Neural-network predictions

Within ML-r2SCAN with spin–orbit coupling, O$_7$Rb$_2$Si$_2$Zr [C2/c] is found to have a conduction spin splitting of 0.0 meV.
The H interstitial in Hg$_2$MgS$_3$ [Imm2] was studied in ML-r2SCAN+rVV10 with HSE06 band edges (remark: further charges may be stable), where its transition level below conduction band (+1/0) equals 0.00 eV.